Predictions of a model fitted to DFT for materials that may not exist (not calculations):

Calculations on amorphous Ge24Se46Te30 with ML-r2SCAN+rVV10 (remark: a learned potential made the glass) yield a density of 4.67 g/cm³.
Calculations on amorphous B56Ca19Si17Al8 oxide with ML-r2SCAN+rVV10 (remark: a learned potential made the glass) yield a density of 2.38 g/cm³.
With ML-r2SCAN+rVV10, we obtain for amorphous Te–Ga–Si–O (15.4 at.% Te, 10.2 at.% Ga, 9.5 at.% Si and 65 at.% O) (remark: a learned potential made the glass) a density of 4.47 g/cm³.
Calculations on amorphous GeTeSe (atomic ratio Ge:Te:Se = 25:42:33) with ML-r2SCAN+rVV10 (remark: a learned potential made the glass) yield a density of 4.88 g/cm³.
With ML-r2SCAN+rVV10, we obtain for amorphous Zn–W–Ga–O (30 at.% Zn, 6.3 at.% W, 5.9 at.% Ga and 57.8 at.% O) (remark: a learned potential made the glass) a density of 5.89 g/cm³.
With ML-r2SCAN+rVV10, we obtain for amorphous Al–Hf–Si–O (23.5 at.% Al, 12.7 at.% Hf, 1.1 at.% Si and 62.8 at.% O) (remark: a learned potential made the glass) a density of 5.76 g/cm³.
With ML-r2SCAN+rVV10, we obtain for amorphous Al–Hf–Si–O–N (23.8 at.% Al, 10.4 at.% Hf, 9.1 at.% Si, 20.4 at.% O and 36.3 at.% N) (remark: a learned potential made the glass) a density of 5.14 g/cm³.
Calculations on amorphous In48Sr43Sn9 oxide with ML-r2SCAN+rVV10 (remark: a learned potential made the glass) yield a density of 5.73 g/cm³.
With ML-r2SCAN+rVV10, we obtain for amorphous In–Ga–Mg–Zn–O (25.1 at.% In, 7.9 at.% Ga, 6.3 at.% Mg, 2.5 at.% Zn and 58.2 at.% O) (remark: a learned potential made the glass) a density of 6.11 g/cm³.
Calculations on amorphous GeTeSe (atomic ratio Ge:Te:Se = 11:48:41) with ML-r2SCAN+rVV10 (remark: a learned potential made the glass) yield a density of 5.04 g/cm³.
With ML-r2SCAN+rVV10, we obtain for amorphous NiGe (atomic ratio Ni:Ge = 9:91) (remark: a learned potential made the glass) a density of 5.56 g/cm³.
Calculations on amorphous Ta79Si21 oxynitride with 47% N with ML-r2SCAN+rVV10 (remark: a learned potential made the glass) yield a density of 7.83 g/cm³.